Neural-network predictions for real and hypothetical materials (not calculations):

CuPd(110) on BeAl2O4(100) (olivine structure) / ML-r2SCAN+rVV10 (remark: this method failed a lab check) / work of separation 1.68 J/m²
amorphous SiO2/HfO2 with an oxide layer of 50% In and 50% Mg / ML-r2SCAN meta-GGA (remark: a learned potential made the glass; this method failed a lab check; the HfO2 is largely crystalline) / threshold shift -0.270 V
Ge₀.₉₀₆₂₅Si₀.₀₉₃₇₅/GaSb₀.₈₇₅As₀.₁₂₅, coherently strained to (001)-oriented In₀.₇₅Al₀.₂₅As / ML-HSE06 with spin–orbit coupling (remark: this method failed a lab check) / electron barrier from the first layer into the second 0.57 eV
tetragonal BaGePd₂Sb [I4/mmm, #139] / ML-r2SCAN meta-GGA / plasma frequency 4.47 eV